These calculated values have been blurred a little, so none is exact.

Question: For the (B_Al–Si_Al) defect complex in w-AlN, what is the transition level above valence band (0/-1) in approximate PBE0? Answer: about 5.52 eV.
For the (S_O–S_O) defect complex in β-Ga2O3 (C2/m, no. 12), the transition level above valence band (+2/0) at the approximate DFT (r2SCAN) level of theory is about 1.1 eV.
Within approximate PBE0, the transition level above valence band (+2/0) for v_O in tetragonal GeO2 comes to about 3.5 eV.
Approximate hybrid DFT (HSE06) puts the transition level above valence band (0/-1) for O on As's site next to a vacancy of Al in zinc-blende AlAs (F-43m) at 0.64 eV.
According to approximate DFT (r2SCAN), the transition level above valence band (-1/-2) for the (Y_Ca–Y_Ca) defect complex in α-CaF2 (remark: the host may rearrange around Y_Ca–Y_Ca(-1); the host may rearrange around Y_Ca–Y_Ca(-2)) equals 7.99 eV.
If you need the transition level above valence band (+3/+2) for N on O's site next to N on O's site in alpha-Al2O3 (R-3c) (remark: the host may rearrange around N_O–N_O(+3)), approximate hybrid DFT (HSE06) gives about 1.14 eV.
According to approximate PBE0, the transition level above valence band (+3/+1) for the (C_O–F_O) defect complex in monoclinic ordered Hf0.5Zr0.5O2 (Pc, no. 7, ordered alloy) equals about 3.1 eV.
Method: approximate DFT (r2SCAN); property: transition level above valence band (+1/-1); structure: the (Zn_Ga–v_O) defect complex in monoclinic InGaZnO4 (P2/m, no. 10, ordered alloy); value: about 1.4 eV.
The approximate DFT (r2SCAN) prediction for the transition level above valence band (0/-2) of Zn on Ga's site next to a vacancy of As in zinc-blende GaAs (F-43m) (remark: the host may rearrange around Zn_Ga–v_As(-2)) is 1.06 eV.
If you need the transition level above valence band (0/-1) for the (C_S–F_S) defect complex in molybdenite (MoS2) (P63/mmc, no. 194), approximate DFT (r2SCAN) gives 0.48 eV.
For the transition level above valence band (+7/+5) of the (C_O–Si_In) defect complex in c-In2O3 (remark: the host may rearrange around C_O–Si_In(+7); C_O–Si_In(+7) may not be converged; C_O–Si_In(+5) has rearranged away from the named sites; C_O–Si_In(+5) may not be converged), approximate DFT (r2SCAN) yields -0.25 eV.
Checked the approximate hybrid DFT (HSE06) transition level above valence band (+4/0) for the (C_O–v_O) defect complex in cubic In2O3 (remark: the host may rearrange around C_O–v_O(+4)) and got about 2.75 eV.
If you need the transition level above valence band (-1/-2) for the (C_S–Nb_Mo) defect complex in molybdenite (MoS2) (P63/mmc, no. 194), approximate hybrid DFT (HSE06) gives about 0.68 eV.
We consider Ga on Ge's site next to N on O's site in rutile GeO2 (P42/mnm) (remark: Ga_Ge–N_O(+3) has rearranged away from the named sites), for which the approximate DFT (r2SCAN) transition level above valence band (+3/-1) is -0.21 eV.
Approximate DFT (r2SCAN) transition level above valence band (+2/+1) for the (La_Hf–Ta_Hf) defect complex in ferroelectric orthorhombic HfO2 (remark: the host may rearrange around La_Hf–Ta_Hf(+2)): 0.2 eV.
Note on the (C_O–Y_Zr) defect complex in monoclinic ZrO2: transition level above valence band (+2/0) with approximate hybrid DFT (HSE06) is 3.3 eV.
Here the transition level above valence band (+5/+2) for the (C_O–Sn_In) defect complex in cubic In2O3 (remark: C_O–Sn_In(+5) may not be converged) is given by approximate hybrid DFT (HSE06) as about 2.32 eV.
